Calculated results with some random noise added

Formula & Symmetry & System & Method & Remark & Result \\
\hline
monoclinic HfO2 & P21/c & Ta on Hf's site next to interstitial N & approximate HSE06 hybrid DFT & Ta_Hf–N_i can rearrange into a lower defect; N_i(-3) can rearrange into a lower defect; the host may rearrange around N_i(-3); N_i can rearrange into a lower defect & E$_{bind}$ (energy released on pairing) for (Ta$_\text{Hf}$-N$_\text{i}$)[3−] formed from Ta$_\text{Hf}$[0] + N$_\text{i}$[3−] 0.02 eV \\
beta-SiC & - & carbon-hydrogen pair (C$_\text{Si}$–H$_\text{i}$) & approximate HSE06 hybrid DFT & - & E$_{bind}$ (energy released on pairing) for E$_F$ at the VBM 1.5 eV \\
InGaZnO4 & P2/m & Al on Ga's site next to interstitial O, an ordered alloy & approximate HSE06 hybrid DFT & - & E$_{bind}$ (energy released on pairing) for (Al$_\text{Ga}$-O$_\text{i}$)[0] formed from Al$_\text{Ga}$[0] + O$_\text{i}$[0] 0.15 eV \\
alpha-Al$_2$O$_3$ & - & germanium-lanthanum pair (Ge$_\text{Al}$–La$_\text{Al}$) & approximate HSE06 hybrid DFT & - & E$_{bind}$ (energy released on pairing) for (Ge$_\text{Al}$-La$_\text{Al}$)[3+] formed from Ge$_\text{Al}$[+] + La$_\text{Al}$[2+] 0.18 eV \\
hexagonal BN & - & boron-oxygen pair (B$_\text{N}$–O$_\text{N}$) & approximate HSE06 hybrid DFT & - & E$_{bind}$ (energy released on pairing) for neutral defects 2.32 eV \\
HfZrO4 & Pc & Al on Zr's site next to N on O's site, an ordered alloy & approximate HSE06 hybrid DFT & - & E$_{bind}$ (energy released on pairing) for (Al$_\text{Zr}$-N$_\text{O}$)[+] formed from Al$_\text{Zr}$[−] + N$_\text{O}$[2+] 1.75 eV \\
wurtzite GaN & - & arsenic-phosphorus pair (As$_\text{N}$–P$_\text{N}$) & approximate HSE06 hybrid DFT & - & E$_{bind}$ (energy released on pairing) for neutral defects 0.09 eV \\
ZB InP & - & beryllium-tin pair (Be$_\text{In}$–Sn$_\text{In}$) & approximate HSE06 hybrid DFT & - & E$_{bind}$ (energy released on pairing) for neutral defects 1.23 eV \\
baddeleyite (ZrO$_2$) & - & germanium-strontium pair (Ge$_\text{Zr}$–Sr$_\text{Zr}$) & approximate HSE06 hybrid DFT & - & E$_{bind}$ (energy released on pairing) for E$_F$ at midgap 0.67 eV \\
rock salt MgO & - & aluminum-lithium pair (Al$_\text{Mg}$–Li$_\text{Mg}$) & approximate HSE06 hybrid DFT & - & E$_{bind}$ (energy released on pairing) for (Al$_\text{Mg}$-Li$_\text{Mg}$)[0] formed from Al$_\text{Mg}$[+] + Li$_\text{Mg}$[−] 0.31 eV \\